{"formula": "Sc₂MgHf", "sg": "P-6m2", "xc": "ML-DFT-r2SCAN", "bulk modulus [GPa]": 62}